Ni3Ta12Al (space group P4/mmm) / ML-r2SCAN / D(E_F) 0.93 per eV per atom